Estimates from a network trained on simulations for known or invented materials (not first-principles results).

monoclinic Sc8Zn6B16P3 (C2/m) by ML-DFT (r2SCAN) => plasma frequency 2.89 eV
body-centered cubic molybdenum, Co as a dilute alloying solute by ML-DFT (r2SCAN) => heat of solution from its element 0.89 eV
tetragonal YSc4SiNiO3 (I-4m2) by ML-DFT (r2SCAN) => bulk modulus 128 GPa
amorphous Si60B22Na18 oxide by ML-r²SCAN+rVV10 (remark: a learned potential made the glass) => density 2.21 g/cm³
TiB2 on a GaP(001) substrate by ML-DFT (r2SCAN) => interface energy 1.89 J/m²
rhombohedral Cu3ScTe3 (R-3) by ML-hybrid DFT (HSE06) => electronic permittivity 12.4
tetragonal Cu2MnI4 (I-42m) by ML-DFT (r2SCAN) => mean electron effective mass 0.82 m_e
trigonal Ba3Zr2SnO9 (P-3m1), at T = 300 K by ML-DFT (r2SCAN) => isotopically pure lattice thermal conductivity 5.7 W/(m K)
Sr0.5Pb0.5TiO3/CaZrO3 heterostructure on YLuO3(001) by an ML model of a dielectric-dependent hybrid + spin-orbit coupling (remark: this method failed a lab check) => electron barrier from the first layer into the second 2.13 eV
monoclinic Ca4PdO6 (Cm) by ML-hybrid DFT (HSE06) => predicted band gap 3.11 eV
cubic Li2Be4FeIr (Fm-3m), neutral v_Be center, beryllium-rich environment by ML-DFT (r2SCAN) => formation energy 1.04 eV
a-La0.6Y0.4O1.5 on a single-layer MoS2 substrate by ML-r²SCAN with hybrid band edges (remark: a learned potential made the glass; this method failed a lab check) => electron barrier 3.69 eV